NbRh3(110) (Pm-3m)/La4Ti3O12(01-12) (R-3)
functional: ML-r2SCAN+rVV10
remark: this method failed a lab check
work of interfacial separation: 2.1 J/m²

Ba3ZnNi2SnPt2O12 (space group P1)
functional: ML-r2SCAN+U and HSE06
static dielectric constant κ: 12

BaP2 (space group P21/c), T/K = 300
functional: ML-DFT-r2SCAN
kL (no isotope scattering): 0.9 W/m-K

Pd3Ag (space group P63/mmc)
functional: ML-DFT-r2SCAN
free-carrier plasma frequency: 5.1 eV

La4PtGa (space group P4/mbm)
functional: ML-DFT-r2SCAN
remark: without LO-TO splitting
ω_max(Γ): 139 cm^-1

La5Sr2O12 (space group P1)
functional: ML-r2SCAN+U
bulk elastic modulus: 97 GPa

Ga2AsSb(110)/MoNi4 interface
functional: ML-DFT-r2SCAN
interfacial energy per unit area (γ_int): 0.6 J/m²

BiOs/a-Al2O3 gate stack
functional: ML-DFT-r2SCAN
remark: a learned potential made the glass
rigid work of separation: 0.1 J/m²

(110)-oriented BaTiPt surface (space group P4/nmm)
functional: ML-DFT-r2SCAN
r²SCAN adsorption energy of N: -2.1 eV

amorphous Si65B19Al16 oxynitride with 35% N
functional: ML-r2SCAN with HSE06's shift
remark: a learned potential made the glass; this method failed a lab check
predicted E_Tauc: 5.5 eV

a-In5Sb3Te92
functional: ML-r2SCAN+rVV10
remark: a learned potential made the glass
Young modulus: 20 GPa

BaMg3TiN4 (space group P-1), substitutional Ni impurity at the Mg site
functional: ML-r2SCAN with HSE06 band edges
remark: further charges may be stable
charge-state transition level (0/−1) referenced to the VBM: 2.2 eV

Sr3SnO4 (space group I-43m)
functional: ML-DFT-HSE06
predicted electronic band gap: 2.6 eV

Sm4Ta2Al3C3 (space group C2/c)
functional: ML-DFT-r2SCAN
free-carrier plasma frequency: 2.2 eV

amorphous Si74Al26 oxynitride with 5% N
functional: ML-r2SCAN with HSE06's shift
remark: a learned potential made the glass; this method failed a lab check
predicted E_Tauc: 6.5 eV

YbMn2S2 (space group I4/mmm)
functional: ML-DFT-r2SCAN
predicted electronic band gap: 0.0 eV